ML estimates for real and hypothetical materials (not simulated directly):

We ran ML-HSE on C$_8$H$_{14}$N$_2$O$_9$Ba (C2/c) and found that its predicted energy gap is 6.02 eV.
We ran ML-HSE on CuFeOSe (P4/nmm) and found that its predicted energy gap is 0.56 eV.
When Mn8Al13Re4Sn (P42/mcm) is calculated with ML-HSE, the predicted energy gap is 0.00 eV.
When Sr$_2$ZnSbAs (Cmc2$_1$) is calculated with ML-HSE, the predicted energy gap is 0.73 eV.